Approximate values from a learned model (not first-principles results):

Within ML-r2SCAN, the (100) surface of Hf2InGa4 in I4/mmm is found to have an E_vac − EF of 4.29 eV.
V(100) in Pm-3n was studied in ML-r2SCAN, where its E_vac − EF equals 4.05 eV.